Estimates, from a fitted model

Columns: ML-estimated Debye temperature [K]; ML-estimated bulk modulus K [GPa]
Li2BCu3: 319 79
cubic HfScNb (Im-3m): 215 90
Te0.99SbRhS0.01: 307 120
Y4Ir3Ag: 224 120
TaSe1.35S0.65: 202 48
Cs2Mn2WO6: 268 58
HoSbAg2: 204 76
Ba0.89Ir4P11.28Ge0.72: 409 160